Surrogate-model predictions

monoclinic HfO₂ (P2₁/c), nitrogen–cadmium defect pair (Nᵢ–Cd(Hf)) / ML-predicted hybrid DFT (HSE06) / complex binding energy (energy cost of separating the pair) for neutral pair from neutral constituents: 4.09 eV